We used a machine-learned model to estimate what the named method would give for every value below; these are not calculations or measurements. Some random noise has been added.

What does ML-HSE06 give for the binding energy (energy released when two neutral defects form a neutral pair) of SiGe, ordered as zinc blende (the real alloy is random) with Ga occupying one Ge site sitting right next to substitutional Ga on the Ge site? 0.5 eV.
The pair binding energy (energy of the isolated neutral defects minus that of the neutral pair) obtained with ML-HSE06 for a single O vacancy directly beside Bi occupying one Sn site in litharge-type SnO is 0.8 eV.
Within ML-r2SCAN, the interface segregation energy (lowest-energy interface site minus semiconductor bulk site) for the Hf2Au (relaxed from COD 1510176)/SiGe(110) heterointerface hosting the B_i defect (remark: an idealized interface) comes to -4.1 eV.
With ML-r2SCAN, the relaxed separation energy per unit area for the Rh(111)/PtCoO2(01-12) (delafossite structure) boundary decorated with 8.7e14 B atoms per square centimetre (remark: not checked against measurements) is 3.03 J/m2.
The short answer is that the ML-r2SCAN segregation energy (best interface site versus semiconductor bulk, negative values favour pile-up) for the Ta_i defect where Hf3Si2 meets Si(111) (remark: an idealized interface) is -2.56 eV.
At the ML-r2SCAN+rVV10 level, the work of separation (relaxed separated slabs minus the joined interface, per unit area, with the impurity on its preferred side) for Co(0001) on MgGa2O4(001) (spinel structure) with H impurities at 7.9e14 cm⁻² where the two meet (remark: this method failed a lab check: a work of adhesion's change between two substrates) is 0.6 J/m2.
Entry for an overlayer of Rh(111) on CaCO3(10-14) (calcite structure) with Ti at 1/4 monolayer coverage at the buried interface (remark: this method failed a lab check: a work of adhesion's change between two substrates): ML-r2SCAN+rVV10 relaxed adhesion energy (work per area to split the interface, minimized over which surface keeps the impurity) = about 1.3 J/m2.
The ML-r2SCAN number for the interfacial segregation energy of the Ti interstitial at the interface of Zn (hcp) on Si(110) (remark: an idealized interface) is -1.63 eV.
As for the Sc_i defect located at the Ge(001)/Sc boundary (remark: an idealized interface), the segregation energy per atom (most stable interface position minus a position inside the semiconductor) with ML-r2SCAN comes out at about -0.63 eV.
For Mo at an interstitial site at the interface of Lu on Si(110) (remark: an idealized interface), the ML-r2SCAN bulk-to-interface transfer energy (dopant energy at the best interface site minus that in the semiconductor) is -2.4 eV.
Based on ML-r2SCAN, the segregation energy (energy change on moving the dopant from inside the semiconductor to its most stable interface site) for an interstitial Mo atom at the Si(001) face beneath a layer of amorphous ErLaO3 (remark: an idealized interface; a learned potential made the glass) is estimated at -4.0 eV.
The entry for the Cr(110)/sinoite-type Si2N2O(010) stack with S at 0.14 monolayer coverage between the layers (remark: this method failed its lab check) records the ML-r2SCAN+rVV10 relaxed work of separation as 2.02 J/m2.
We consider SiGe containing Al occupying one Si site and the Li-on-Si substitution as nearest neighbours (remark: all defects neutral), for which the ML-HSE06 pairwise binding energy is 0.4 eV.
Evaluating the neutral binding energy (referenced to the two isolated neutral defects, positive if pairing is favoured) for the In-on-Si substitution adjacent to substitutional Ru in silicon with ML-HSE06 gives 0.3 eV.
